ML estimates for known or invented materials (not calculations).

[ML-r²SCAN+U+rVV10] orthorhombic Y4V21PdO35 (space group Pmn21, No. 31), (110) face: γ_surf = 1.8 J/m^2
[ML-r²SCAN+rVV10] tetragonal Tl4TeCl2 (space group I-42d, No. 122): predicted band gap Eg = 1.4 eV
[ML-r²SCAN] cubic Sc6Hf20WC26 (space group Fm-3m, No. 225): elastic shear modulus = 175 GPa
[ML-r²SCAN with HSE06 band edges] gudmundite (FeSbS), Br-on-S substitution, at the chemical potential limit most favorable to the defect (remark: further charges may be stable): formation energy for EF in the middle of the band gap = 1.7 eV
[an ML model of a learned potential] La-Si-Sc-O-N glass (cation ratio La:Si:Sc = 49:42:9, N/(N+O) = 0.3): density = 4.9 g/cm³
[ML-r²SCAN] IrSc on top of a-Al2O3 (remark: a learned potential made the glass; this method failed a lab check): effective work function = 3.6 eV
[an ML model of the study of adsorption in HSE06+D4 (starting from r²SCAN's structures)] PtZn (space group P63/mmc), (11-20) surface: E_ads(H) from HSE06+D4 = -0.6 eV
[ML-r²SCAN+rVV10] BaO(100) (Fm-3m) on a CsHgF3(100) (Pm-3m) substrate (remark: this method failed a lab check): ideal work of separation = 1.6 J/m^2
[an ML model of the study of adsorption in HSE06 (starting from r²SCAN's structures)] orthorhombic Zr3HfC4 (space group Cmmm, No. 65), (010) face: H adsorption energy (HSE06) = -0.8 eV
[ML-r²SCAN with HSE06 band edges] AlGaN2(10-10) with a Zr5Pb3 overlayer (remark: this method failed a lab check): electron Schottky barrier = 1.5 eV
[ML-HSEsol] hexagonal NaBaP (space group P63/mmc, No. 194): predicted band gap Eg = 1.6 eV
[ML-r²SCAN] Tm2CdIn5 (space group P4/mmm): E_f = -0.5 eV atom⁻¹
[ML-r²SCAN with HSE06 band edges] YNi on InP(110) (remark: this method failed a lab check): electron Schottky barrier = 0.2 eV
[ML-r²SCAN with HSE06 band edges] InP (space group F-43m), interstitial P (remark: further charges may be stable): transition level ε(−1/0) measured from the VBM = 1.2 eV
[ML-RPBE] monoclinic MnAlFeSi3 (space group C2/m, No. 12), (001) face: adsorption energy of atomic hydrogen at the GGA-RPBE level = -0.4 eV
[ML-r²SCAN] monoclinic Ba12Zn2Au6N (space group Cm, No. 8): resistivity ρ at 300 K = 180 uOhm cm
[ML-r²SCAN+rVV10 with HSE06 band edges] NbP(101) (I41md) contact on Sr2TiO4(001) (I4/mmm) (remark: this method failed a lab check): electron Schottky barrier = 0.2 eV
[ML-r²SCAN+rVV10] SiPYZnOx glass (Si:P:Y:Zn = 53:30:9:8) (remark: a learned potential made the glass): density = 2.7 g/cm³
[ML-r²SCAN+rVV10] orthorhombic Ti3Ru2RhSiP2 (space group Amm2, No. 38), (010) face: γ_surf = 2.5 J/m^2
[ML-HSE06] cubic NaSrRhH6 (space group F-43m, No. 216), (100) face, from the bulk band edges: IP = 6.4 eV
[ML-HSE06] LiMnO4 (space group P21/c): high-frequency dielectric constant = 3.5
[ML-r²SCAN] La3Si on top of a-Al2O3 (remark: a learned potential made the glass; this method failed a lab check): effective work function = 3.3 eV
[ML-r²SCAN] monoclinic Ba2Sr3Si4 (space group P21/c, No. 14), (100) face: γ_surf = 0.6 J/m^2
[ML-r²SCAN+rVV10 with HSE06 band edges] F-43m TiCoSb(110) on R-3m RbHoSe2(10-14) (remark: 4f levels left out): VBO (TiCoSb relative to RbHoSe2) = 1.2 eV